Estimated by a model fitted to DFT

zinc-blende indium phosphide, C_In-Co_i / ML-HSE06 / pairing energy (energy released on pairing) for (C_In–Co_i)^2+ formed from C_In^1+ + Co_i^1+: 0.1 eV
lanthana (P-3m1), interstitial Se (Se_i) diffusion, hexagonal, doubly negative / surrogate r²SCAN / migration barrier: 0.94 eV
ordered Hf0.5Zr0.5O2 (Pc), interstitial Sr (Sr_i) diffusion, ordered ferroelectric, doubly positive / estimated HSE06 / migration barrier: 1.97 eV
bixbyite indium(III) oxide (Ia-3), substitutional Cd on the In site paired with a vanadium interstitial / estimated HSE06 / pairing energy (energy released on pairing) for Fermi level at the host's own trapped hole's level: 0.78 eV
wurtzite ZnO (P63mc), interstitial Mn next to interstitial Na / ML-estimated HSE06 / pairing energy (energy released on pairing) for (Mn_i–Na_i)^4+ formed from Mn_i^3+ + Na_i^1+: -1.15 eV
4H-silicon carbide (P6_3mc), Bi_Si-Zn_C / ML-predicted HSE06 / pairing energy (energy released on pairing) for (Bi_Si–Zn_C)^1+ formed from Bi_Si^1+ + Zn_C^0: 0.82 eV
monoclinic hafnia, Mn_Hf-N_O / ML-estimated HSE06 (remark: shallow levels aren't counted) / (1+/0) CTL above the VBM: 2.13 eV
ZrO2 (P42/nmc), N migration by the vacancy mechanism, tetragonal, on O's site, paired with a vacancy of O, charge -1 / ML-predicted HSE06 / migration barrier: 2.61 eV
low quartz (silica), Be_Si-Ca_Si / surrogate HSE06 (remark: shallow levels aren't counted) / (1+/0) CTL above the VBM: 1.12 eV
ZB gallium arsenide, Ca_Ga-In_Ga / ML-HSE06 / pairing energy (energy released on pairing) for Fermi level at the conduction band minimum: -0.05 eV
rutile (titanium dioxide), Li_Ti-Mg_Ti / ML-predicted HSE06 / pairing energy (energy released on pairing) for (Li_Ti–Mg_Ti)^0 formed from Li_Ti^1- + Mg_Ti^0 + h⁺: 0.74 eV
β-silicon nitride, Ti_Si-Y_Si / ML-HSE06 / pairing energy (energy released on pairing) for (Ti_Si–Y_Si)^0 formed from Ti_Si^0 + Y_Si^0: 0.25 eV
YOF (R-3m), W migration by the interstitial mechanism, rhombohedral, charge +6 / surrogate r²SCAN / migration barrier: 2.47 eV
lithium tantalate (R3c), interstitial Fe (Fe_i) diffusion, rhombohedral, net charge 0 / estimated r²SCAN / migration barrier: 0.79 eV
cubic cerium dioxide, C_Ce-La_Ce / ML-estimated HSE06 (remark: shallow levels aren't counted) / (3+/2+) CTL below the CBM: 3.11 eV
C-type Y2O3, complex formed by a substitutional manganese impurity at the yttrium site and a substitutional selenium impurity at the oxygen site / ML-HSE06 / pairing energy (energy released on pairing) for (Mn_Y–Se_O)^3+ formed from Mn_Y^1+ + Se_O^2+: 0.75 eV
β-gallium(III) oxide (C2/m), Li_Ga-N_i / ML-HSE06 (remark: shallow levels aren't counted) / (3+/2+) CTL above the VBM: 0.78 eV
tetragonal SrTiO3 (I4/mcm), Ga on Ti's site next to a vacancy of Sr / surrogate HSE06 (remark: shallow levels aren't counted) / (1−/3−) CTL above the VBM: 0.83 eV
2H-molybdenum disulphide, Cu_Mo-La_Mo / ML-estimated HSE06 / pairing energy (energy released on pairing) for (Cu_Mo–La_Mo)^2- formed from Cu_Mo^1- + La_Mo^1-: 0.59 eV
CuAu-type In0.5Ga0.5As, Nb_In-Si_Ga, an ordered alloy / ML-predicted HSE06 (remark: shallow levels aren't counted) / (3+/1+) CTL above the VBM: 0.04 eV
zinc-blende boron arsenide, Hf_B-Nb_B / ML-HSE06 (remark: shallow levels aren't counted) / (2+/1+) CTL below the CBM: 1.14 eV
copper(I) oxide (Pn-3m), interstitial As (As_i) diffusion, cuprite, net charge +5 / ML-HSE06 / migration barrier: 1.39 eV
sphalerite (zinc sulphide), Se_S-V_S / ML-estimated HSE06 (remark: shallow levels aren't counted) / (0/1−) CTL above the VBM: 3.06 eV
2H-tungsten diselenide, Fe_W-V_W / estimated HSE06 (remark: shallow levels aren't counted) / (0/1−) CTL above the VBM: 0.49 eV
tin dioxide (P4_2/mnm), interstitial Fe (Fe_i) diffusion, rutile, triply positive / ML-HSE06 / migration barrier: 0.59 eV
zinc telluride (F-43m), interstitial Si (Si_i) diffusion, zinc-blende, doubly negative / estimated r²SCAN / migration barrier: 0.73 eV
diamond cubic silicon, C_i-Mn_i / surrogate HSE06 / pairing energy (energy released on pairing) for (C_i–Mn_i)^0 formed from C_i^0 + Mn_i^0: 2.25 eV
IGZO (P2/m), Ca_Ga-Cd_In, an ordered alloy / ML-estimated HSE06 (remark: shallow levels aren't counted) / (0/1−) CTL above the VBM: 0.61 eV
alpha-aluminum oxide, Zr_Al-F_i / ML-predicted HSE06 / pairing energy (energy released on pairing) for (Zr_Al–F_i)^0 formed from Zr_Al^1+ + F_i^1-: 1.2 eV
hafnon (hafnium silicate), Ta_Si-Ni_i / ML-HSE06 / pairing energy (energy released on pairing) for neutral pair from neutral constituents: 0.85 eV
carbon (Fd-3m), C-vacancy-assisted migration of C-site vanadium, diamond-cubic, net charge 0 / ML-estimated HSE06 / migration barrier: 7.57 eV
beryllium oxide (P6_3mc), O-vacancy-assisted migration of O-site As, wurtzite, singly positive / surrogate r²SCAN / migration barrier: 3.52 eV